Estimated by a model fitted to DFT

compound & system & functional & result \\
\hline
polar orthorhombic HfO2 & nearest-neighbour pair of one Nb atom in place of a host Hf atom and substitutional Sc on the Hf site & ML-predicted HSE06 & binding energy (Fermi level at the conduction band's bottom) -0.5 eV \\
4H-SiC & complex of substitutional vanadium on the silicon site and substitutional vanadium on the silicon site & ML-HSE & binding energy E$_{b}$ (energy cost of separating the pair) for neutral defects 0.48 eV \\